* Ba2GdUO6 in P-1: ML-r2SCAN+U formation energy -3.54 eV/atom
* a-Si<sub>0.71</sub>Al<sub>0.12</sub>B<sub>0.11</sub>Zr<sub>0.06</sub>O<sub>x</sub>N<sub>y</sub> (N/(N+O) = 0.45): ML-r2SCAN with HSE06's shift (remark: a learned potential made the glass; this method failed a lab check) predicted Tauc gap 4.10 eV
* Hf in P6<sub>3</sub>/mmc, isolated Ru solute atom: ML-r2SCAN heat of solution from its element 0.50 eV
* Ba<sub>2</sub>MgPd<sub>3</sub>Sb<sub>4</sub> in P-1: ML-r2SCAN+rVV10 shear modulus 27.6 GPa
* Sc3Rh4Al in P4/mmm, (210) surface: ML-r2SCAN work function 3.65 eV
* Lu<sub>2</sub>SnNiO<sub>6</sub> in R-3m: ML-r2SCAN+U (remark: without LO-TO splitting) highest zone-center phonon 698 cm-1
* CdLaCuTe<sub>3</sub> in Pnma: ML-r2SCAN and r2SCAN+rVV10 electronic permittivity 9.6
* Tl<sub>2</sub>Ag<sub>2</sub>SnOF<sub>6</sub> in P2<sub>1</sub>/c, (100) face, from the bulk band edges: ML-r2SCAN ionization potential 5.67 eV
* HgIn<sub>4</sub>I<sub>2</sub>Cl<sub>2</sub> in C2/m: ML-r2SCAN+rVV10 formation energy -0.62 eV/atom
* Mn<sub>2</sub>S in Pnma, (201) face: ML-r2SCAN+rVV10 surface energy 1.01 J/m2
* MgFeSi₄O₁₀ in P4/ncc: ML-r2SCAN+U (remark: without LO-TO splitting) highest zone-center phonon 1244 cm-1
* Sr<sub>3</sub>SnP<sub>3</sub> in P2<sub>1</sub>/c, neutral vacant Sn site, μ_Sn at the Sn-rich limit: ML-r2SCAN+rVV10 formation energy 2.18 eV
* N-terminated diamond(001) contacted by ZrBi: ML-r2SCAN with HSE06 band edges (remark: this method failed a lab check) electron barrier 3.39 eV
* Ti<sub>2</sub>MnPt in P4/mmm: ML-r2SCAN shear modulus 66 GPa
* Si<sub>16</sub>OS<sub>31</sub> in C2: ML-HSE06 predicted band gap 3.71 eV
* Be4In3AlB4S16 in P-4, neutral S vacancy, S-rich: ML-r2SCAN+rVV10 formation energy 2.38 eV